Surrogate-model predictions (not simulated directly):

Task: estimate the ML-r2SCAN result for AlP(001) covered by NbRh$_{3}$.
Answer: interface energy 0.5 J/m²

Q: What does ML-HSE06 give for Na$_{2}$ZrBr$_{4}$Cl$_{2}$ in No. 64?
A: The predicted band gap is 3.9 eV.

Task: estimate the ML-r2SCAN result for CrSi4B18Sn in C2/m.
Answer: shear modulus 144 GPa

Task: estimate the ML-r2SCAN result for amorphous Al41Ge37Si15B7 oxide (remark: a learned potential made the glass).
Answer: static dielectric constant 6.6

Task: estimate the ML-HSE06 result for (NO2)2Ru4(NO3)(PO4)2(OH)F10 in P1.
Answer: predicted band gap 2.1 eV

Q: What does ML-r2SCAN+rVV10 give for BaLa$_{2}$S$_{4}$ in No. 227 (calculated at 300 K)?
A: The isotopically pure lattice thermal conductivity is 3 W/(m K).

Task: estimate the ML-r2SCAN+rVV10 result for RbNbSe$_{3}$ in No. 19 (calculated at 300 K).
Answer: isotopically pure lattice thermal conductivity 0.7 W/(m K)

Task: estimate the ML-r2SCAN+rVV10 with HSE06 band edges result for 1L-InSe/Tl(10$\bar{1}$0) (remark: this method failed a lab check).
Answer: electron barrier 0.1 eV

Q: What does ML-PBEsol give for the (10-10) surface of CdSe in P63mc?
A: The ionization energy is 5.8 eV.

Q: What does ML-HSE06 give for CdIrO$_{4}$ in No. 7?
A: The hole mass is 2.3 m_e.

Q: What does ML-r2SCAN give for MnZn$_{2}$ in No. 141?
A: The plasma energy in r2SCAN is 4.2 eV.

Q: What does ML-r2SCAN with hybrid band edges give for amorphous Si2In2O7 on monolayer MoS2 (remark: a learned potential made the glass; this method failed a lab check)?
A: The electron barrier is 0.3 eV.